Properties predicted by machine learning for real and hypothetical materials (not simulated directly)

- rhombohedral Cu₃(VO₄)₂ [No. 146]: ML-r2SCAN shifted to the HSE06 gap refractive index in the long-wavelength limit 2.16